compound & functional & remark & result \\
\hline
amorphous Si48Y41La11 oxynitride with 35% N & ML-hybrid DFT (HSE06) & a learned potential made the glass & estimated bandgap with tail states 4.2 eV \\
a-Ge$_{42}$Te$_{58}$ & ML-r2SCAN+D3 & a learned potential made the glass & estimated band gap E$_g$ excluding band-tail states 0.9 eV \\
amorphous Si86Mg8Ti6 oxynitride with 39% N & ML-DFT (r2SCAN) & a learned potential made the glass & estimated bandgap with tail states 2.1 eV \\
a-Ge$_{12}$Si$_{12}$Te$_{71}$S$_5$ & ML-r2SCAN+D3 & a learned potential made the glass & estimated band gap E$_g$ excluding band-tail states 1.1 eV \\
a-Si$_{0.91}$Sc$_{0.09}$O$_{1.06}$N$_{0.596}$ & ML-hybrid DFT (HSE06) & a learned potential made the glass & estimated bandgap with tail states 4.3 eV \\
a-Ge$_{57}$Se$_{43}$ & ML-hybrid DFT (HSE06) & a learned potential made the glass & estimated band gap E$_g$ excluding band-tail states 1.6 eV \\
amorphous Al36Si34Sc30 oxide & ML-hybrid DFT (HSE06) & a learned potential made the glass & estimated bandgap with tail states 5.5 eV \\
amorphous Sb13Ge9Se52S26 & ML-r2SCAN+D3 & a learned potential made the glass & estimated band gap E$_g$ excluding band-tail states 1.5 eV \\
a-Si$_{17}$Ge$_{15}$Se$_{42}$Te$_{26}$ & ML-hybrid DFT (HSE06) & a learned potential made the glass & estimated band gap E$_g$ excluding band-tail states 1.9 eV \\
amorphous As12Sc8Se33Te47 & ML-r2SCAN+D3 & a learned potential made the glass & estimated band gap E$_g$ excluding band-tail states 1.1 eV \\
a-Si$_{0.82}$La$_{0.18}$O$_{1.437}$N$_{0.315}$ & ML-hybrid DFT (HSE06) & a learned potential made the glass & estimated bandgap with tail states 4.7 eV \\
amorphous Si85Y13Al2 oxynitride with 23% N & ML-hybrid DFT (HSE06) & a learned potential made the glass & estimated bandgap with tail states 4.7 eV \\
a-Sb$_{19}$Ga$_8$S$_{73}$ & ML-r2SCAN+D3 & a learned potential made the glass & estimated band gap E$_g$ excluding band-tail states 1.4 eV \\
a-Si$_{32}$Ge$_{10}$S$_{44}$Ga$_{14}$ & ML-hybrid DFT (HSE06) & a learned potential made the glass & estimated band gap E$_g$ excluding band-tail states 2.3 eV \\
a-Si$_{0.84}$Ta$_{0.13}$Sc$_{0.03}$O$_{1.046}$N$_{0.669}$ & ML-hybrid DFT (HSE06) & a learned potential made the glass & estimated bandgap with tail states 3.4 eV \\
amorphous Al73Si23La4 oxynitride with 40% N & ML-DFT (r2SCAN) & a learned potential made the glass & estimated bandgap with tail states 3.1 eV \\